Rough figures, taken from calculations and perturbed at random

Task: estimate the approximate DFT-HSE06 result for V(O)-mediated F(O) diffusion in monoclinic HfO₂ (P2₁/c) (1+ charge state).
Answer: (1 0 0) in-plane migration barrier 3.18 eV